Surrogate-model predictions

At the ML-predicted HSE06 level, interstitial Fe beside an Al atom occupying a Si site in 4H-SiC (remark: shallow levels aren't counted) shows a +1/0 charge-state transition energy above the VBM of 0.96 eV.
At the surrogate HSE06 level, a F interstitial paired with interstitial Li in m-HfO2 shows a binding energy (positive if they attract) (F_i(-1) + Li_i(+1) → F_i–Li_i(0)) of 0.67 eV.
According to ML-HSE06, a complex of La substituting for Al and Lu in place of one Al atom in alpha-Al2O3 (space group R-3c) has a charge-conserving binding energy for La_Al(0) + Lu_Al(0) → La_Al–Lu_Al(0) of 0.17 eV.
At the ML-estimated HSE06 level, a complex of Br replacing an O atom and Mo in place of one Sn atom in cassiterite (SnO2) shows a binding energy (positive if they attract) (between neutral defects) of 0.29 eV.